Values estimated by a neural network for materials that may not exist (not calculations):

* hexagonal BaGd4Si3O13 in P63, No. 173: ML-r2SCAN m_e* 23.3 mₑ
* LuNiSb (100) grown on CaO (100): ML-r²SCAN+rVV10 with HSE06 band edges VBO (LuNiSb − CaO) 3.41 eV
* rhombohedral Sr3Ga2As2S2 in R-3m, No. 166, neutral V_{S} defect, sulfur chemical potential at its upper limit: ML-r2SCAN energy of formation 5.29 eV
* monoclinic RbWO2(NiO4)·3H2O in P21, No. 4: ML-HSE06 predicted E_gap 2.78 eV
* hexagonal La3Y6MgScGe in P63/mmc, No. 194: ML-r2SCAN incompressibility 40.1 GPa
* rhombohedral rubidium potassium actinium bromide RbK2AcBr6 in R3, No. 146: ML-r²SCAN+rVV10 predicted E_gap 5.10 eV
* NaCdAs in F-43m, (100) surface, from the bulk band edges: ML-r2SCAN VBM depth below vacuum 3.35 eV
* Tl (0001)/Cu2O (111) (cuprite type) interface: ML-r²SCAN+rVV10 with HSE06 band edges n-SBH 0.84 eV